TaSbN$_2$ in R$\bar{3}$m by ML-r²SCAN+rVV10 => v$_F$,rms 9.2 ×10⁵ m/s
LaTa$_2$ in I4/mcm by ML-DFT (r2SCAN) => v$_F$,rms 4.00 ×10⁵ m/s
Zn$_2$PdTi$_5$ in Pc by ML-DFT (r2SCAN) => v$_F$,rms 1.80 ×10⁵ m/s
F3Cu2 in P4/mbm by ML-DFT (r2SCAN) => v$_F$,rms 1.22 ×10⁵ m/s
Rh$_5$HfSc$_2$Si$_2$ in P4/mbm by ML-DFT (r2SCAN) => v$_F$,rms 5.19 ×10⁵ m/s
Sn$_2$V$_3$CuMg$_3$ in P$\bar{6}$2m by ML-DFT (r2SCAN) => v$_F$,rms 2.53 ×10⁵ m/s
ZnNiMg$_2$Ba in P4/mmm by ML-DFT (r2SCAN) => v$_F$,rms 4.78 ×10⁵ m/s
GaZrCu$_2$ in F$\bar{4}$3m by ML-DFT (r2SCAN) => v$_F$,rms 7.27 ×10⁵ m/s